Machine-learning estimates, not calculations

Compound	Functional	Remark	W_sep [J/m2]
Fm-3m CaSe(100) on P63mc BeO(10-10)	ML-estimated r2SCAN+rVV10	-	1.2
Pm-3n Nb3Sn(100) on Fd-3m NdPt2(100)	ML-estimated r2SCAN+rVV10	-	4.16
I4/mmm KAgO (101) grown on Fddd RuAl₂ (111)	ML-estimated r2SCAN+rVV10	-	1.38
P6₃/mmc Ti₃AlC₂ (0001) grown on I4/mmm Y₂BiO₂ (001)	ML-estimated r2SCAN+rVV10	-	3.34
P-3m1 Pd3P2S8(0001) on Fm-3m CdF2(111)	ML-estimated r2SCAN+rVV10	-	0.13
Ibam Ti6Ge5(011) on Pm-3m NiAl(110)	ML-estimated r2SCAN+rVV10	-	2.96
P6₃mc CdSe (0001)A grown on R-3m Ge₄As₂Te₇ (0001)	ML-estimated r2SCAN+rVV10	-	0.25
Fm-3m ScSe (100) grown on Pm-3m TiRu (110)	ML-estimated r2SCAN+rVV10	-	2.08
P6₃/mmc CuS (0001) grown on P6₃/mmc PtSn (10-10)	ML-estimated r2SCAN+rVV10	-	1.21
Fm-3m Cu (100) grown on Pbcn CaNb₂O₆ (010)	ML-estimated r2SCAN+rVV10	this method failed a lab check: work of separation	1.01
P6₃/mmc C (0001) grown on P6₃/mcm Y₅Ge₃ (10-10)	ML-estimated r2SCAN+rVV10	-	0.98
F-43m InP (100) grown on Cmc2₁ BaMgF₄ (010)	ML-estimated r2SCAN+rVV10	-	0.48